Estimates from a network trained on simulations for possibly hypothetical materials

At the ML-r²SCAN level, S and Ti on each other's sites in Ti3S (P42/nbc) (charge: 0) shows an energy to exchange two nearby atoms of 3.0 eV.
At the ML model of a dielectric-dependent hybrid with spin–orbit coupling level, the junction between LaY0.25Sc0.75O3 and LaScO3 (substrate: YLuO3(001)) (remark: this method failed a lab check) shows an electron barrier from the first layer into the second of -0.2 eV.
At the ML-r²SCAN level, one iridium and one cobalt atom with their lattice sites swapped in Ir3Co8 (C2/m, no. 12) (charge: 0) shows an energy to exchange two nearby atoms of -0.1 eV.
According to ML-r²SCAN, a film of Co2Si on Si(100) has an interface energy of 0.9 J/m².
According to ML-r2SCAN+rVV10 with HSE06 band edges, In(101) on SrO(110) (rock salt structure) has an electron barrier of 1.2 eV.
At the ML-r²SCAN level, one gallium and one scandium atom with their lattice sites swapped in ScGa3 (Pm-3m, no. 221) (charge: 0) shows an energy to exchange two nearby atoms of 2.4 eV.
At the ML-r2SCAN+rVV10 level, Cs4RbYPbCl10 (P-1, no. 2) (remark: without LO-TO splitting) shows a highest zone-center phonon frequency of 261 cm-1.
At the ML-r2SCAN+rVV10 level, the (121) surface of Pd4H14MnN8O6 (P-1) (from the bulk band edges) shows an ionization energy of 5.0 eV.
According to ML-HSE, Y18Ta2CN9O6 (Pm, no. 6) has a predicted band gap of 0.0 eV.
According to ML-r2SCAN with HSE06 band edges, In substituting for Zn in Zn4Se3S (R3m, no. 160) (at the allowed chemical potentials that minimize its formation energy) (remark: further charges may be stable) has a formation energy with Fermi level in mid gap of 0.1 eV.
According to ML-r2SCAN with HSE06 band edges, Sn substituting for In in Ag2InBS4 (I-4, no. 82) (remark: further charges may be stable) has a transition level above valence band (0/-1) of 1.7 eV.
According to ML-r²SCAN, Y2Ti4Ga3Fe3Pt2Rh6 (C2/m) has a shear modulus of 67 GPa.
At the ML-r²SCAN level, RbGaSe2 (C2/c, no. 15) shows a mean electron effective mass of 0.3 m_e.
According to ML-r²SCAN, a neutral Ni vacancy in ZrNi2Pt (P4/mmm, no. 123) (μ_Ni at the Ni-rich limit) has a formation energy of 1.5 eV.
According to ML-r²SCAN, Sc13BiB4SbO8 (P-1, no. 2) has a phonon-limited resistivity at 300 K of 52 μΩ cm.
At the ML-r2SCAN with hybrid band edges level, the Al0.8La0.2O1.09N0.27/4H-SiC insulator-semiconductor interface (remark: a learned potential made the glass; this method failed a lab check) shows an electron barrier of 0.8 eV.
At the ML-r²SCAN level, LaRh6AsSi3 (P-6m2) shows a plasma frequency of 3.2 eV.
According to ML-r2SCAN+D3, amorphous Ge8Si5Ga4Se83 (remark: a learned potential made the glass) has a formation energy of -0.1 eV/atom.
At the ML-r²SCAN level, Zn2GeB2O7 (P-421m, no. 113) shows a mean electron effective mass of 0.4 m_e.
According to ML-HSE, Sn2AsP7Pb2N16 (Pc, no. 7) has an electronic permittivity of 5.2.
At the ML model of a learned potential level, a-Si31.4Sr4.8Mg4O35.8N23.9 shows a density of 2.9 g/cm³.
According to ML-HSE06 with spin–orbit coupling, the junction between Zn0.125Cd0.875S0.125Se0.875 and GaSb0.25As0.75 (substrate: GaAs(001)) (remark: this method failed a lab check) has an electron barrier from the first layer into the second of 0.6 eV.
At the ML-r²SCAN level, a-Y-Ta-O (cation ratio Y:Ta = 65:35) (remark: a learned potential made the glass) shows a formation energy of -3.4 eV/atom.
At the ML-HSE level, SrLaCsTeS2 (Cc) shows an electronic permittivity of 4.8.